Estimates for ideal, clean interfaces

* Ge (110) on BaSrTi2O6 (110) [perovskite (100)]: ML-estimated r2SCAN+rVV10 work of separation 0.79 J/m²
* PtS2 (0001) on hexagonal GaN (0001)A: ML-estimated r2SCAN+rVV10 work of separation 1.55 J/m²
* P4/nmm CuMnAs(001) on Cc Cu2GeSe3(010): ML-estimated r2SCAN+rVV10 (remark: this method failed a lab check: work of separation) work of separation 1.79 J/m²
* ZrS (001) on GaSb (110): ML-estimated r2SCAN+rVV10 (remark: this method failed a lab check: work of separation) work of separation 0.57 J/m²
* Fm-3m Pt(110) on P63/mmc CuScO2(10-10): ML-estimated r2SCAN+rVV10 (remark: this method failed a lab check: work of separation) work of separation 1.61 J/m²
* film of Fe (110) on TiC (110) (rock salt type): ML-estimated r2SCAN+rVV10 (remark: this method has passed no lab check, and failed one on pairs that react) work of separation 4.68 J/m²
* Ni(001) on HfSi(210) (FeB structure): ML-estimated r2SCAN+rVV10 (remark: this method has passed no lab check, and failed one on pairs that react) work of separation 4.18 J/m²
* ZrPtGe (100) on TiAl3 (101): ML-estimated r2SCAN+rVV10 work of separation 3.6 J/m²
* Ca4Bi2O (001) on NaCl (110): ML-estimated r2SCAN+rVV10 work of separation 0.43 J/m²
* Nb2C (100) on Au (111): ML-estimated r2SCAN+rVV10 work of separation 3.31 J/m²
* fcc Co (100) on Si (100): ML-estimated r2SCAN+rVV10 (remark: this method failed a lab check: work of separation) work of separation 3.48 J/m²
* VP (10-10) on Fe3Al2Si4 (001): ML-estimated r2SCAN+rVV10 work of separation 3.41 J/m²
* Sr3As4 (010) on SrMg2Bi2 (10-11): ML-estimated r2SCAN+rVV10 work of separation 0.61 J/m²
* NbGa3 (001) on BaHI (001): ML-estimated r2SCAN+rVV10 (remark: this method failed a lab check: work of separation) work of separation 0.29 J/m²
* NbAs (001) on DyCl3 (001): ML-estimated r2SCAN+rVV10 (remark: this method failed a lab check: work of separation) work of separation 1.11 J/m²
* LaRu2 (110) on YGe3 (010): ML-estimated r2SCAN+rVV10 work of separation 3.56 J/m²
* Nb3S4 (10-10) on PrMg (111): ML-estimated r2SCAN+rVV10 work of separation 2 J/m²
* HfSiS (001) on Ta2Ni (110): ML-estimated r2SCAN+rVV10 work of separation 2.8 J/m²
* Pt2Ge3 (100) on HfRu (110): ML-estimated r2SCAN+rVV10 work of separation 3.55 J/m²
* SiO2 (101) [I-42d] on ZnF2 (101): ML-estimated r2SCAN+rVV10 work of separation 2.43 J/m²
* Co2FeAl (100) on Pt (100): ML-estimated r2SCAN+rVV10 work of separation 5.96 J/m²
* Ti3SiC2 (0001) on Zr5Ge3 (0001): ML-estimated r2SCAN+rVV10 work of separation 3.78 J/m²
* PtSn (10-10) on Co2MnSn (111): ML-estimated r2SCAN+rVV10 work of separation 2.91 J/m²
* FeAl3Si2 (100) on IrGe4 (10-11): ML-estimated r2SCAN+rVV10 work of separation 2 J/m²